Estimated by a model fitted to DFT

{"formula": "diamond-cubic Ge", "case": "Ge self-interstitial adjacent to substitutional Ga", "xc": "ML-estimated HSE06", "association energy ((Ga_Ge-Ge_i)^{•} from Ga_Ge′ + Ge_i^{••}, positive = bound) [eV]": 1.13}
{"formula": "wurtzite ZnO", "sg": "P63mc", "case": "Cu on Zn's site next to Ta on Zn's site", "xc": "ML-predicted HSE06", "association energy ((Cu_Zn-Ta_Zn)^{×} from Cu_Zn^{×} + Ta_Zn^{•} + e⁻, positive = bound) [eV]": 0.63}
{"formula": "hexagonal BN", "case": "H interstitial adjacent to B-site P", "xc": "ML-HSE06", "association energy (neutral defects, positive = bound) [eV]": 3.34}
{"formula": "monoclinic HfO2", "case": "Hf vacancy adjacent to the Hf vacancy", "xc": "ML-predicted HSE06", "association energy (neutral defects, positive = bound) [eV]": 1.13}
{"formula": "wurtzite AlN", "case": "Cr interstitial adjacent to N-site I", "xc": "estimated HSE06", "association energy ((I_N-Cr_i)^{••••} from I_N^{••} + Cr_i^{••}, positive = bound) [eV]": -1.62}
{"formula": "bixbyite In2O3", "case": "O-site S adjacent to O-site C", "xc": "ML-predicted HSE06", "association energy ((C_O-S_O)^{••••} from C_O^{••••} + S_O^{×}, positive = bound) [eV]": 0.36}
{"formula": "cubic O3Sc2", "case": "O-site Si adjacent to Sc-site In", "xc": "ML-predicted HSE06", "association energy ((In_Sc-Si_O)^{••} from In_Sc^{×} + Si_O^{••}, positive = bound) [eV]": 0.74}
{"formula": "zinc-blende InP", "sg": "F-43m", "case": "Ag on In's site next to Y on In's site", "xc": "ML-predicted HSE06", "association energy ((Ag_In-Y_In)′′ from Ag_In′′ + Y_In^{×}, positive = bound) [eV]": 0.02}